Q: What does ML-r2SCAN+rVV10 give for Au1 Ge1 S1 (space group Pca21) (remark: without LO-TO splitting)?
A: The top zone-centre optical mode is 300 cm^-1.

Q: What does ML-r2SCANh give for Cu2ZnSiTe3S (space group Cm) (remark: without LO-TO splitting)?
A: The top zone-centre optical mode is 430 cm^-1.

Q: What does ML-r²SCAN give for Bi2 Mn2 O3 Se2 (space group I4/mmm) (remark: without LO-TO splitting)?
A: The top zone-centre optical mode is 452 cm^-1.

Q: What does ML-r²SCAN give for Ca1 O5 Sr2 Zn1 (space group Cmc21) (remark: without LO-TO splitting)?
A: The top zone-centre optical mode is 657 cm^-1.

Task: estimate the ML-r²SCAN result for Al5 Fe1 Ti1 (space group P4/mmm) (remark: without LO-TO splitting).
Answer: top zone-centre optical mode 404 cm^-1

Q: What does ML-r²SCAN give for Ac3 O12 Sb5 (space group I-43m) (remark: without LO-TO splitting)?
A: The top zone-centre optical mode is 681 cm^-1.

Q: What does ML-r2SCANh give for Y6AlAgSe11 (space group F-43m) (remark: without LO-TO splitting)?
A: The top zone-centre optical mode is 313 cm^-1.

Q: What does ML-r²SCAN give for Dy2SeTeF2 (space group P4mm) (remark: without LO-TO splitting)?
A: The top zone-centre optical mode is 314 cm^-1.

Q: What does ML-r²SCAN give for pentlandite-type Co8RuS8 (remark: without LO-TO splitting)?
A: The top zone-centre optical mode is 457 cm^-1.

Q: What does ML-r²SCAN give for Ga2 Rh1 Y5 (space group Pbam) (remark: without LO-TO splitting)?
A: The top zone-centre optical mode is 196 cm^-1.

Task: estimate the ML-r2SCAN+U result for Sr3AlInO6 (space group R-3c) (remark: without LO-TO splitting).
Answer: top zone-centre optical mode 645 cm^-1

Task: estimate the ML-r2SCAN+rVV10 result for Mg3Zn2Te2P2 (space group P-62m) (remark: without LO-TO splitting).
Answer: top zone-centre optical mode 346 cm^-1

Task: estimate the ML-r2SCAN+rVV10 result for CdCl2·6H2O (space group P321) (remark: without LO-TO splitting).
Answer: top zone-centre optical mode 3682 cm^-1

Task: estimate the ML-r2SCAN+U result for Ba1 Ga2 O4 (space group Pmmn) (remark: without LO-TO splitting).
Answer: top zone-centre optical mode 706 cm^-1

Task: estimate the ML-r2SCAN+rVV10 result for RbNbOI4 (space group C2) (remark: without LO-TO splitting).
Answer: top zone-centre optical mode 629 cm^-1

Task: estimate the ML-r2SCAN+rVV10 result for Br4 Co1 Ge1 I4 Na2 Pd1 (space group P21/m) (remark: without LO-TO splitting).
Answer: top zone-centre optical mode 261 cm^-1